Neural-network predictions for known or invented materials (not simulated directly)

Sr24Sb9As3P4 (Pna21, no. 33) by ML-r2SCAN+rVV10 → directionally averaged lattice thermal conductivity κl at 300 K for a monoisotopic composition (Peierls–Boltzmann equation, r2SCAN) 0.7 W/mK
CsLuS2 (R-3m, no. 166), at 300 K by ML-r2SCAN+rVV10 → lattice thermal conductivity without isotope scattering 4 W/mK
Ra2InNbO6 (P21/c, no. 14) by ML-r2SCAN → directionally averaged lattice thermal conductivity κl at 300 K for a monoisotopic composition (Peierls–Boltzmann equation, r2SCAN) 3.2 W/mK
magnesium gallium sulfide (MgGa2S4) (Fd-3m, no. 227), at 300 K by ML-r2SCAN → lattice thermal conductivity without isotope scattering 5 W/mK
Sc3AgSnS7 (P63, no. 173), at 300 K by ML-r2SCAN → lattice thermal conductivity without isotope scattering 1.4 W/mK
LiLaYTiO5Cl (P4/nmm), at 300 K by ML-r2SCAN → lattice thermal conductivity without isotope scattering 4 W/mK
La3MoO6 (P21/m, no. 11), at 300 K by ML-r2SCAN → lattice thermal conductivity without isotope scattering 4 W/mK
CaDy2Nb2WN6 (C2221) by ML-r2SCAN → directionally averaged lattice thermal conductivity κl at 300 K for a monoisotopic composition (Peierls–Boltzmann equation, r2SCAN) 27 W/mK
ZnSeO3·2H2O (P21/c, no. 14), at 300 K by ML-r2SCAN → lattice thermal conductivity without isotope scattering 2.0 W/mK
CaMn(SO4)2 (P-3m1), at 300 K by ML-r2SCAN+U+rVV10 → lattice thermal conductivity without isotope scattering 1.9 W/mK
Sn2Cu(BO3)2 (P21/c, no. 14), at 300 K by ML-r2SCAN → lattice thermal conductivity without isotope scattering 1.6 W/mK
Hg2MoO4(WO3) (P21, no. 4), at 300 K by ML-r2SCAN → lattice thermal conductivity without isotope scattering 0.9 W/mK
Po3Te2Se3O18 (P-4) by ML-r2SCAN → directionally averaged lattice thermal conductivity κl at 300 K for a monoisotopic composition (Peierls–Boltzmann equation, r2SCAN) 1.0 W/mK
HgP2 (Im-3, no. 204) by ML-r2SCAN → directionally averaged lattice thermal conductivity κl at 300 K for a monoisotopic composition (Peierls–Boltzmann equation, r2SCAN) 1.4 W/mK
Gd2Zn2O5 (I-42d), at 300 K by ML-r2SCAN → lattice thermal conductivity without isotope scattering 4 W/mK
FrK2Co2F9 (P4, no. 75), at 300 K by ML-r2SCAN+U → lattice thermal conductivity without isotope scattering 0.8 W/mK
OsBeGe (I4mm, no. 107), temperature: 300 by ML-r2SCAN → directionally averaged lattice thermal conductivity κl at 300 K for a monoisotopic composition (Peierls–Boltzmann equation, r2SCAN) 25 W/mK
Ba6Gd2Te3O18 (Immm, no. 71), temperature: 300 by ML-r2SCAN → directionally averaged lattice thermal conductivity κl at 300 K for a monoisotopic composition (Peierls–Boltzmann equation, r2SCAN) 1.4 W/mK
Li6GeTe (I41/amd), at 300 K by ML-r2SCAN+rVV10 → lattice thermal conductivity without isotope scattering 2.4 W/mK
Hf2TeO6 (C2/c) by ML-r2SCAN → directionally averaged lattice thermal conductivity κl at 300 K for a monoisotopic composition (Peierls–Boltzmann equation, r2SCAN) 5 W/mK
CoFeSc2AlO7 (P63mc, no. 186), at 300 K by ML-r2SCAN+U → lattice thermal conductivity without isotope scattering 11 W/mK
SrBeSe2 (P21/c, no. 14), at 300 K by ML-r2SCAN+rVV10 → lattice thermal conductivity without isotope scattering 1.9 W/mK
Mg3RuO4 (I-43m, no. 217), at 300 K by ML-r2SCAN → lattice thermal conductivity without isotope scattering 18 W/mK
Sr2Nb2O7 (C2/m), at 300 K by ML-r2SCAN → lattice thermal conductivity without isotope scattering 4 W/mK